Estimates for ideal, clean interfaces

{"compound": "Sn (100)/MoP (10-10) junction", "method": "ML-estimated r²SCAN+rVV10", "work of separation [J m-2]": 1.37}
{"compound": "TiRu (110)/Pt (111) junction", "method": "ML-estimated r²SCAN+rVV10", "work of separation [J m-2]": 5.72}
{"compound": "Ni (001) on top of MoSi2 (101)", "method": "ML-estimated r²SCAN+rVV10", "remark": "this method has passed no lab check, and failed one on pairs that react", "work of separation [J m-2]": 4.39}
{"compound": "HfSi (110)/PaN (111) junction", "method": "ML-estimated r²SCAN+rVV10", "work of separation [J m-2]": 2.73}
{"compound": "Ta2C (0001)/ScSb (100) junction", "method": "ML-estimated r²SCAN+rVV10", "work of separation [J m-2]": 2.77}
{"compound": "Hf3Si2 (110)/ScPtSb (110) junction", "method": "ML-estimated r²SCAN+rVV10", "remark": "this method failed a lab check: work of separation", "work of separation [J m-2]": 3.04}
{"compound": "TaTe2 (20-1)/CaF2 (111) junction", "method": "ML-estimated r²SCAN+rVV10", "remark": "this method failed a lab check: work of separation", "work of separation [J m-2]": 0.27}
{"compound": "TiS3 (10-1)/rhombohedral Ga2O3 (01-12) junction", "method": "ML-estimated r²SCAN+rVV10", "work of separation [J m-2]": 0.55}